Task: estimate the ML-HSE06 result for In on the Ca site (In(Ca)) in orthorhombic SrCaSn (Pnma, #62) (remark: further charges may be stable).
Answer: E(−/0) - E_VBM 0.56 eV